Estimated by a model fitted to DFT

Q: What does ML-HSE06 give for a single Al atom replacing Si immediately neighbouring N at an interstitial site in 4H-SiC?
A: The binding energy for all-neutral constituents is 1.83 eV.

Task: estimate the ML-r2SCAN result for Si interstitial carrying total charge +2 in HfO2 (polar orthorhombic).
Answer: migration enthalpy 1.62 eV